# Surrogate-model predictions (not calculations)

Calculations on hexagonal Ni$_{2}$P$_{3}$ (space group P6$_{3}$/mmc) with ML-r2SCAN yield a reflectance (633 nm) of 52.3 %.
With ML-r2SCAN, we obtain for hexagonal Cu$_{2}$Ir$_{3}$La (space group P6/mmm) a reflectance (633 nm) of 67.2 %.
Calculations on trigonal MnSb$_{10}$Te$_{7}$ (space group P$\bar{3}$m1) with ML-r2SCAN+rVV10 yield a reflectance (633 nm) of 68.7 %.
With ML-r2SCAN, we obtain for orthorhombic PdMo$_{6}$C$_{4}$ (space group Cmcm) a reflectance (633 nm) of 61.1 %.
Calculations on monoclinic CoGa$_{3}$Zn$_{2}$Sr$_{6}$ (space group Cm) with ML-r2SCAN yield a reflectance (633 nm) of 54.7 %.
With ML-r2SCAN, we obtain for Mg4Al2InNi27Sn2 (space group P2/m) a reflectance (633 nm) of 65.9 %.
With ML-r2SCAN, we obtain for triclinic MoTa$_{2}$Ti$_{4}$ (space group P$\bar{1}$) a reflectance (633 nm) of 57.1 %.
Calculations on monoclinic IrCu$_{2}$O$_{5}$ (space group C2/c) with ML-r2SCAN yield a reflectance (633 nm) of 46.3 %.
Calculations on LaBeZn (space group P-62m) with ML-r2SCAN yield a reflectance (633 nm) of 63.2 %.
With ML-r2SCAN, we obtain for orthorhombic RhNb$_{3}$Ti$_{3}$Zr$_{9}$N$_{16}$ (space group Cmcm) a reflectance (633 nm) of 69.9 %.
Calculations on trigonal AlInV$_{4}$Zr$_{2}$ (space group P$\bar{3}$m1) with ML-r2SCAN yield a reflectance (633 nm) of 52.2 %.
Calculations on orthorhombic GaPd$_{3}$Y$_{4}$ (space group Pmm2) with ML-r2SCAN yield a reflectance (633 nm) of 55.6 %.